# Predictions of a model fitted to DFT for real and hypothetical materials (not calculations)

Ga₄CSb₂Se (space group No. 121) was studied in ML-r²SCAN+rVV10 and r²SCAN, where its magnitude of dh equals 0.1 pC/N.
Within ML-r²SCAN+U+rVV10 and HSE06, Au₃VSe₄ (space group No. 215) is found to have a magnitude of dh of 0.0 pC/N.
Sr₂CaBi₂ (space group No. 36) was studied in ML-r²SCAN+rVV10 and r²SCAN, where its magnitude of dh equals 6.6 pC/N.
Within ML-r²SCAN+U and PBEsol+U, Ti₄Mn₃VIn₄Se₁₆ (space group No. 8) is found to have a magnitude of dh of 6.1 pC/N.
Within ML-r²SCAN, Na₃PO₄ (space group No. 121) is found to have a magnitude of dh of 0.0 pC/N.
Ca₆MgSc₈O₁₉ (space group No. 5) was studied in ML-r²SCAN, where its magnitude of dh equals 0.3 pC/N.
CaSnO₂S (space group No. 99) was studied in ML-r²SCAN, where its magnitude of dh equals 6.0 pC/N.
Within ML-r²SCAN, BaScF₅ (space group No. 19) is found to have a magnitude of dh of 0.2 pC/N.